an ML model of the study of a defect (r2SCAN+rVV10, against HSE06's band edges) predicts that interstitial H in SnGe7Te8 (R3m) (remark: further charges may be stable) has a defect formation enthalpy at mid-gap E$_F$ under the growth conditions most favourable to the defect of 1.6 eV.
ML-r2SCAN with HSE06 band edges predicts that Vac$_{Al}$ in Pb$_2$Al$_2$O$_5$ (Fmmm, #69) (optimal growth conditions for forming the defect) (remark: further charges may be stable) has an E$_{form}$ (E$_F$ at midgap) of 2.1 eV.
an ML model of the study of a defect (r2SCAN, against HSE06's band edges, with one trapped carrier's self-interaction removed) predicts that Ag on Y's site in YAg2ScO4 (P-3m1) (remark: further charges may be stable) has a defect formation enthalpy at mid-gap E$_F$ under the growth conditions most favourable to the defect of 1.1 eV.
ML-r2SCAN with HSE06 band edges gives Si$_{Ga}$ in Ga$_5$P$_3$Se$_3$ (Pmm2, #25) (optimal growth conditions for forming the defect) (remark: further charges may be stable) an E$_{form}$ (E$_F$ at midgap) of 0.7 eV.
an ML model of the study of a defect (r2SCAN, against HSE06's band edges) gives O$_{P}$ in ordered Cd$_{0.5}$Zn$_{0.5}$SiP$_2$ (I-4, #82) (remark: further charges may be stable) a defect formation enthalpy at mid-gap E$_F$ under the growth conditions most favourable to the defect of 2.1 eV.
ML-r2SCAN+rVV10 with HSE06 band edges predicts that interstitial Sb in Sr5Ag5Sb3P2 (P63/mmc) (in the growth that favours it most) (remark: further charges may be stable) has an E$_{form}$ (E$_F$ at midgap) of 2.0 eV.
ML-r2SCAN+rVV10 with HSE06 band edges gives Se on P's site in Cs2TlP (Imm2) (in the growth that favours it most) (remark: further charges may be stable) an E$_{form}$ (E$_F$ at midgap) of 0.7 eV.
an ML model of the study of a defect (r2SCAN, against HSE06's band edges) predicts that Zr$_{Nb}$ in Ca$_5$Ta$_2$Nb$_3$Si$_4$N$_{17}$ (Imm2, #44) (remark: further charges may be stable) has a defect formation enthalpy at mid-gap E$_F$ under the growth conditions most favourable to the defect of 0.4 eV.
an ML model of the study of a defect (r2SCAN, against HSE06's band edges) predicts that N vacancy in Be9BO9N (Pmm2) (remark: further charges may be stable) has a defect formation enthalpy at mid-gap E$_F$ under the growth conditions most favourable to the defect of 2.1 eV.
ML-r2SCAN with HSE06 band edges predicts that Ag$_{In}$ in AgInS$_2$ (I-42d, #122) (optimal growth conditions for forming the defect) (remark: further charges may be stable) has an E$_{form}$ (E$_F$ at midgap) of 1.1 eV.
ML-r2SCAN+rVV10 with HSE06 band edges predicts that interstitial Se in ZnMgSe2 (Pmn21) (in the growth that favours it most) (remark: further charges may be stable) has an E$_{form}$ (E$_F$ at midgap) of 1.5 eV.
ML-r2SCAN with HSE06 band edges gives Ga$_{O}$ in Sr$_4$Nb$_2$O$_9$ (P6$_3$/m, #176) (optimal growth conditions for forming the defect) (remark: further charges may be stable) an E$_{form}$ (E$_F$ at midgap) of 1.9 eV.
ML-r2SCAN+rVV10 with HSE06 band edges gives interstitial Rh in CsTeSe3 (P21/c) (in the growth that favours it most) (remark: further charges may be stable) an E$_{form}$ (E$_F$ at midgap) of 1.7 eV.
ML-r2SCAN+rVV10 with HSE06 band edges gives Mg$_{Se}$ in Mg$_{32}$TeSe$_{25}$S$_6$ (P-6m2, #187) (optimal growth conditions for forming the defect) (remark: further charges may be stable) an E$_{form}$ (E$_F$ at midgap) of 1.9 eV.
an ML model of the study of a defect (r2SCAN+rVV10, against HSE06's band edges) predicts that the point defect In_{i} in monoclinic Mg2RuCl6 (C2/m) (remark: further charges may be stable) has a defect formation enthalpy at mid-gap E$_F$ under the growth conditions most favourable to the defect of 2.9 eV.
ML-r2SCAN with HSE06 band edges predicts that Y$_{Ba}$ in BaLa$_2$PtO$_5$ (P4/mbm, #127) (optimal growth conditions for forming the defect) (remark: further charges may be stable) has an E$_{form}$ (E$_F$ at midgap) of 2.8 eV.
ML-r2SCAN with HSE06 band edges predicts that O$_{i}$ in Ca$_4$Si$_2$O$_7$Cl$_2$ (P2$_1$/c, #14) (optimal growth conditions for forming the defect) (remark: further charges may be stable) has an E$_{form}$ (E$_F$ at midgap) of 1.9 eV.
ML-r2SCAN with HSE06 band edges gives H$_{i}$ in MoO$_3$ (P2$_1$/c, #14) (optimal growth conditions for forming the defect) (remark: further charges may be stable) an E$_{form}$ (E$_F$ at midgap) of -0.8 eV.
ML-r2SCAN+rVV10 with HSE06 band edges predicts that Vac$_{Bi}$ in BiSe$_2$ (C2/m, #12) (optimal growth conditions for forming the defect) (remark: further charges may be stable) has an E$_{form}$ (E$_F$ at midgap) of 1.1 eV.
ML-r2SCAN with HSE06 band edges gives Vac$_{F}$ in ScOF (P-6m2, #187) (optimal growth conditions for forming the defect) (remark: further charges may be stable) an E$_{form}$ (E$_F$ at midgap) of -1.0 eV.
ML-r2SCAN with HSE06 band edges gives H$_{i}$ in double perovskite La$_2$MgPtO$_6$ (optimal growth conditions for forming the defect) (remark: further charges may be stable) an E$_{form}$ (E$_F$ at midgap) of 1.7 eV.
ML-r2SCAN+rVV10 with HSE06 band edges predicts that N$_{Te}$ in Ag$_2$CdSiTe$_2$Se$_2$ (C2, #5) (optimal growth conditions for forming the defect) (remark: further charges may be stable) has an E$_{form}$ (E$_F$ at midgap) of 3.2 eV.
ML-r2SCAN+rVV10 with HSE06 band edges predicts that C$_{Sb}$ in BiSbTe$_3$ (R3m, #160) (optimal growth conditions for forming the defect) (remark: further charges may be stable) has an E$_{form}$ (E$_F$ at midgap) of 3.0 eV.
ML-r2SCAN+rVV10 with HSE06 band edges gives F$_{i}$ in In$_2$GeSe (P-4m2, #115) (optimal growth conditions for forming the defect) (remark: further charges may be stable) an E$_{form}$ (E$_F$ at midgap) of 0.7 eV.